Surrogate-model predictions

ML-estimated r2SCAN+rVV10 run on P4/mmm FePt(101) on Pm-3m BaSnO3(110) (remark: this method failed a lab check: work of separation) finished: interface separation energy = 1.72 J/m²
ML-estimated r2SCAN+rVV10 run on calcium hydride chloride (001) [P4/nmm]/strontium disulfide (001) [I4/mcm] stack finished: interface separation energy = 0.34 J/m²
ML-estimated r2SCAN+rVV10 run on scandium monosulfide (100) [Fm3̄m]/HfIr₃(110) [Pm3̄m] stack finished: interface separation energy = 3.07 J/m²
ML-estimated r2SCAN+rVV10 run on dinickel germanide (101) [Pnma]/ditantalum nitride (101̄0) [P3̄1m] stack finished: interface separation energy = 3.72 J/m²
ML-estimated r2SCAN+rVV10 run on HoTl(110) [Pm3̄m]/diniobium carbide (100) [Pnma] stack finished: interface separation energy = 3.11 J/m²
ML-estimated r2SCAN+rVV10 run on P42/n Zr3Si(110) on Pm-3m VIr3(100) finished: interface separation energy = 5.72 J/m²
ML-estimated r2SCAN+rVV10 run on tantalum arsenide (001) [I4₁md]/tantalum digermanide (101̄0) [P6₂22] stack finished: interface separation energy = 4.3 J/m²
ML-estimated r2SCAN+rVV10 run on ZrIr₃(111) [Pm3̄m]/indium(101) [I4/mmm] stack finished: interface separation energy = 2.92 J/m²
ML-estimated r2SCAN+rVV10 run on zinc indium selenide (001) [I4̄]/platinum diphosphide (100) [Pa3̄] stack finished: interface separation energy = 1.04 J/m²
ML-estimated r2SCAN+rVV10 run on P63/mcm Zr5Ge3(0001) on P63mc CdBr2(0001) [4H polytype] (remark: this method failed a lab check: work of separation) finished: interface separation energy = 0.98 J/m²
ML-estimated r2SCAN+rVV10 run on Mo₂GaC(101̄2) [P6₃/mmc]/NbAu₂(101̄0) [P6/mmm] stack finished: interface separation energy = 4.36 J/m²
ML-estimated r2SCAN+rVV10 run on CuAu(101) on MoN(0001) (δ-MoN structure) (remark: this method has passed no lab check, and failed one on pairs that react) finished: work of interfacial separation per unit area = 2.14 J/m²
ML-estimated r2SCAN+rVV10 run on GaO₂H(100) [Pnma]/lead sulfide (100) [Fm3̄m] stack finished: interface separation energy = 0.33 J/m²
ML-estimated r2SCAN+rVV10 run on Ti-terminated calcium titanate (010)/AgMg(110) interface (remark: this method failed a lab check: a work of adhesion's change between two substrates) finished: work of interfacial separation per unit area = 1.24 J/m²
ML-estimated r2SCAN+rVV10 run on silver sulfate (011) [Fddd]/barium magnesium tungstate (110) [Fm3̄m] stack finished: interface separation energy = 0.87 J/m²
ML-estimated r2SCAN+rVV10 run on Pm-3m Fe4N(100) on P-1 HfZrO4(001) [baddeleyite (001)] (remark: this method failed a lab check: work of separation) finished: interface separation energy = 2.26 J/m²
ML-estimated r2SCAN+rVV10 run on tetragonal zirconia-structured hafnium oxide (001)/strontium(001) interface (remark: this method failed a lab check: a work of adhesion's change between two substrates) finished: work of interfacial separation per unit area = 1.15 J/m²
ML-estimated r2SCAN+rVV10 run on SmRh(100) [Pm3̄m]/Bi₂Al₄O₉(001) [Pbam] stack (remark: this method failed a lab check: work of separation) finished: interface separation energy = 2.75 J/m²
ML-estimated r2SCAN+rVV10 run on Fm-3m Ca(100) on Fm-3m Ac(110) finished: interface separation energy = 1.15 J/m²
ML-estimated r2SCAN+rVV10 run on thorium silicate (100) [I4₁/amd]/Ag₂GeS₃(110) [Cmc2₁] stack finished: interface separation energy = 0.76 J/m²
ML-estimated r2SCAN+rVV10 run on indium arsenide (100) [F4̄3m]/calcium hydride chloride (001) [P4/nmm] stack finished: interface separation energy = 0.21 J/m²
ML-estimated r2SCAN+rVV10 run on niobium(100) [Im3̄m]/BiCuS₂(001) [Pnma] stack (remark: this method failed a lab check: work of separation) finished: interface separation energy = 3.79 J/m²
ML-estimated r2SCAN+rVV10 run on Ba₃As₂O₈(0001) [R3̄m]/HZO(102) [P2₁] [ferroelectric hafnia (210)] stack finished: interface separation energy = 0.84 J/m²
ML-estimated r2SCAN+rVV10 run on F-43m TiNiSn(100) on R-3m LaCuO2(01-12) finished: interface separation energy = 1.42 J/m²
ML-estimated r2SCAN+rVV10 run on trivanadium silicide (110) [Pm3̄n]/Nb₃Te(110) [Pm3̄n] stack finished: interface separation energy = 4.95 J/m²
ML-estimated r2SCAN+rVV10 run on sodium oxide (111)/cerium(001) interface (remark: this method failed a lab check: a work of adhesion's change between two substrates) finished: work of interfacial separation per unit area = 0.88 J/m²
ML-estimated r2SCAN+rVV10 run on PtCoO₂(0001) [R3̄m]/ScNi₂(111) [Fd3̄m] stack finished: interface separation energy = 6.46 J/m²
ML-estimated r2SCAN+rVV10 run on aluminum(111) [Fm3̄m]/lutetium niobate (110) [C2/c] stack (remark: this method failed a lab check: work of separation) finished: interface separation energy = 0.97 J/m²
ML-estimated r2SCAN+rVV10 run on calcium titanate (100)/vanadium(110) interface (remark: this method failed a lab check: a work of adhesion's change between two substrates) finished: work of interfacial separation per unit area = 2.47 J/m²
ML-estimated r2SCAN+rVV10 run on PaAs(100) [Fm3̄m]/barium zinc fluoride (010) [Cmc2₁] stack (remark: this method failed a lab check: work of separation) finished: interface separation energy = 0.74 J/m²
ML-estimated r2SCAN+rVV10 run on dysprosium(101̄1) [P6₃/mmc]/titanium trialuminide (112) [I4/mmm] stack finished: interface separation energy = 2.53 J/m²
ML-estimated r2SCAN+rVV10 run on thorium monophosphide (100) [Fm3̄m]/zinc monoantimonide (010) [Pbca] stack (remark: this method failed a lab check: work of separation) finished: interface separation energy = 0.98 J/m²